# Machine-learning estimates (not calculations)

We ran ML-r2SCAN with HSE06 band edges on substitutional Pm on the Ba site in BaZnAsF (space group P4/nmm, No. 129) (remark: further charges may be stable; 4f levels left out) and found that its E(+/0) - E$_{VBM}$ is 1.03 eV.
We ran ML-RPBE on the (112) surface of Ga6Al (space group P4/mmm) and found that its energy of hydrogen adsorption with the revised Perdew–Burke–Ernzerhof (RPBE) functional is 0.32 eV.
When NiGe on 3C-SiC(110) is calculated with ML-r2SCAN meta-GGA, the interfacial energy per unit area (γ$_{int}$) is 2.22 J/m².
We ran ML-r2SCAN meta-GGA on the LaNi$_{3}$/InAlAs$_{2}$ (001) metal-semiconductor junction and found that its interfacial energy per unit area (γ$_{int}$) is -1.00 J/m².
We ran ML-r2SCAN+rVV10 on a-Ga$_{49}$Sb$_{3}$S$_{48}$ (remark: a learned potential made the glass) and found that its elastic modulus (E) is 59 GPa.
When the (001) surface of Ba4PtTi2O10 (space group Cmce) (from the bulk band edges) is calculated with ML-r2SCAN meta-GGA, the valence band maximum below the vacuum level is 5.39 eV.
We ran ML-r2SCAN meta-GGA on SrLu$_{3}$GaSiO$_{9}$ (space group P2$_{1}$/c, No. 14) and found that its bulk modulus B$_{0}$ is 126 GPa.
When the MgEr/InAlP$_{2}$ (110) metal-semiconductor junction is calculated with ML-r2SCAN with HSE06 band edges (remark: this method failed a lab check; 4f levels left out), the n-type Schottky barrier height is 0.87 eV.